A fitted model's guesses for possibly hypothetical materials

| Formula | Method | Remark | Work per unit area to separate the interface without relaxation [J/m^2] |
|---|---|---|---|
| Ta3V on top of amorphous Al2O3, with 2 interfacial O atoms per nm² | ML-DFT (r2SCAN) | a learned potential made the glass | 2.71 |
| LuHf on amorphous ZrO2 | ML-DFT (r2SCAN) | a learned potential made the glass | 4.62 |
| crystalline In on amorphous Al2O3 | ML-DFT (r2SCAN) | a learned potential made the glass | 0.38 |
| Y3Zr on top of amorphous ZrO2, with 7 interfacial O atoms per nm² | ML-DFT (r2SCAN) | a learned potential made the glass | 4.01 |
| Os on top of amorphous HfSiO4 | ML-DFT (r2SCAN) | a learned potential made the glass | 1.08 |
| PtHf on top of amorphous Al2O3 | ML-DFT (r2SCAN) | a learned potential made the glass | 2.97 |
| crystalline LuMo on amorphous ZrO2 with 2 O/nm² between them | ML-DFT (r2SCAN) | a learned potential made the glass | 4.49 |
| CaMn on amorphous ZrO2 | ML-DFT (r2SCAN) | a learned potential made the glass | 3.14 |
| crystalline Zr3TiN4 on top of amorphous HfO2, with 4.5 interfacial O atoms per nm² | ML-DFT (r2SCAN) | a learned potential made the glass | 4.87 |
| crystalline Nb3Pt on top of amorphous HfO2, with 4.5 interfacial O atoms per nm² | ML-DFT (r2SCAN) | a learned potential made the glass | 3.43 |
| AuPt on top of amorphous HfSiO4, with 4.5 interfacial O atoms per nm² | ML-DFT (r2SCAN) | a learned potential made the glass | 1.38 |
| crystalline Zr3HfN4 on top of amorphous HfSiO4 | ML-DFT (r2SCAN) | a learned potential made the glass | 1.30 |